Values estimated by a neural network for known or invented materials

Q: What does ML-r2SCAN give for Lu3AuO6 (1 -2 1) (#2)?
A: The E_vac − E_VBM is 6.2 eV.

Task: estimate the ML-r2SCAN result for Zr4Sn5Os2Al (1 0 0) (#38).
Answer: surface energy σ 1.2 J/m2

Q: What does ML-r2SCAN+rVV10 give for the La2PBr2 bilayer (remark: this method failed a lab check)?
A: The work of separation W_sep is 0.20 J/m2.

Q: What does ML-r2SCAN+rVV10 give for Pm-3m ThRh3(100) on F-43m BAs(111)B (remark: this method failed a lab check)?
A: The W_sep is 3.9 J/m2.